Surrogate-model predictions

estimated HSE06 run on SiGe, ordered as zinc blende (the real alloy is random), P occupying one Ge site as a nearest neighbour of the Ni-on-Si substitution (remark: shallow levels aren't counted) finished: location of ε(0/-1) above the valence band edge = 0.54 eV
estimated HSE06 run on germanium, nearest-neighbor pair of interstitial chromium and a sulfur atom occupying a germanium site (remark: shallow levels aren't counted) finished: +1/0 charge-state transition energy above the VBM = 0.59 eV
estimated HSE06 run on zinc-blende GaAs, Al_Ga-V_As pair (remark: shallow levels aren't counted) finished: transition level above valence band (+1/-1) = 0.83 eV
ML-predicted HSE06 run on h-BN (space group P63/mmc), F at an interstitial site with the Na-on-B substitution as its nearest neighbour (remark: shallow levels aren't counted) finished: energy of the 0/-1 transition above the valence band top = 1.5 eV
surrogate HSE06 run on 4H-SiC (space group P63mc), Se on Si's site next to Si on C's site (remark: shallow levels aren't counted) finished: thermodynamic charge transition level (+2/+1) from the valence band = 1.81 eV
ML-HSE06 run on diamond cubic Si (space group #227), defect pair of vanadium in an interstitial position and Cl in an interstitial position (remark: shallow levels aren't counted) finished: transition level above valence band (+2/+1) = 0.43 eV
estimated HSE06 run on wurtzite AlN, B_Al-Ni_i pair (remark: shallow levels aren't counted) finished: location of ε(0/-1) above the valence band edge = 5.36 eV
ML-estimated HSE06 run on ceria (CeO2) (space group Fm-3m), nearest-neighbor pair of substitutional Mn on the Ce sublattice and substitutional Al on the Ce sublattice (remark: shallow levels aren't counted) finished: ε(-1/-2) referenced to the valence band edge = 1.9 eV